Estimates from a network trained on simulations

ML-r2SCAN predicts that the tetragonal Lu$_3$Hf$_2$Si$_4$(1 0 0) surface in P4$_1$2$_1$2 has a work function of 3.9 eV. ML-r2SCAN gives the tetragonal Pd$_5$TlSb(1 1 0) surface in P4/mmm a work function of 4.4 eV. ML-PBEsol predicts that the monoclinic niobium(III) oxide(1 1 1) surface in C2/c has a work function of 3.8 eV. ML-r2SCAN gives the (110) surface of ReCu2Ir in Cmcm a work function of 4.8 eV.